Surrogate-model predictions

We ran ML-estimated HSE06 on the complex formed by an oxygen self-interstitial and a fluorine-on-oxygen substitution (O(i)–F(O)) in alpha-Al2O3 and found that its binding energy Eb for F(O)^+1 + O(i)^-2 → (F(O)-O(i))^-1 (energy released on pairing) is 2.13 eV.